Surrogate-model predictions

According to estimated r2SCAN+rVV10, R-3m KHoS$_{2}$ (0001) covered by P4$_{1}$32 Nb$_{3}$Al$_{2}$C (110) (remark: this method failed a lab check: work of separation) has a work of separation of 0.7 J/m². At the estimated r2SCAN+rVV10 level, Mg(0001) on VC(001) (rock salt structure) (remark: this method has passed no lab check, and failed one on pairs that react) shows a work of separation of 1.9 J/m². According to estimated r2SCAN+rVV10, C2/m indium germanate (111) covered by Cmcm titanium disilicide (010) (remark: this method failed a lab check: work of separation) has a work of separation of 2.4 J/m². According to estimated r2SCAN+rVV10, P6$_{3}$mc cadmium selenide (10-10) covered by Im-3m chromium (110) (remark: this method failed a lab check: work of separation) has a work of separation of 1.5 J/m². At the estimated r2SCAN+rVV10 level, Cd(0001) on Si-ended RuSi(111) (caesium chloride structure) (remark: this method has passed no lab check, and failed one on pairs that react) shows a work of separation of 1.4 J/m². At the estimated r2SCAN+rVV10 level, Im-3m Ra(100) on P4/mmm FePt(100) shows a work of separation of 2.6 J/m². According to estimated r2SCAN+rVV10, P4/nmm LaOF(101) on R-3m GaGeTe(0001) has a work of separation of 0.4 J/m². At the estimated r2SCAN+rVV10 level, R-3m RbTbS$_{2}$ (10-14) covered by Fm-3m platinum (111) (remark: this method failed a lab check: work of separation) shows a work of separation of 1.5 J/m². At the estimated r2SCAN+rVV10 level, Fm-3m triiron aluminide (100) covered by P6$_{3}$/mmc trititanium aluminide (0001) shows a work of separation of 3.9 J/m². At the estimated r2SCAN+rVV10 level, P-4m2 CdZnTe$_{2}$ (001) [zincblende (100)] covered by Pm-3m YAg (111) (remark: this method failed a lab check: work of separation) shows a work of separation of 1.9 J/m². At the estimated r2SCAN+rVV10 level, I4$_{1}$/amd gadolinium vanadate (100) covered by P6$_{3}$/mmc erbium (10-11) (remark: this method failed a lab check: work of separation) shows a work of separation of 2.6 J/m². At the estimated r2SCAN+rVV10 level, I-42m V$_{3}$S (110) covered by I4$_{1}$md niobium phosphide (001) shows a work of separation of 3.8 J/m². According to estimated r2SCAN+rVV10, P4$_{2}$/mnm ruthenium dioxide (100) covered by P2$_{1}$3 cobalt monosilicide (110) has a work of separation of 3.5 J/m². At the estimated r2SCAN+rVV10 level, P-62m Pt2Ge(11-21) on R-3 CaPdF6(01-12) (remark: this method failed a lab check: work of separation) shows a work of separation of 0.9 J/m². According to estimated r2SCAN+rVV10, F-43m YNiSb (110) covered by Pbam Ru$_{5}$Si$_{3}$ (010) (remark: this method failed a lab check: work of separation) has a work of separation of 2.9 J/m². At the estimated r2SCAN+rVV10 level, Fd-3m LaMg$_{2}$ (111) covered by Pm-3n trichromium silicide (100) shows a work of separation of 3 J/m².